Estimates, from a fitted model

ML-estimated electron work function [eV]
La0.91Sr0.09B6 = 2.7
La0.9Sr0.1B6 = 2.6
TaV2Rh = 4.4
Cr0.91Te0.09 = 4.4
Pd3Ni3Cd2Se8 = 5.1
NbSi = 4.3
Cu3PbO3 = 5.0
La0.1Sr0.9B6 = 2.9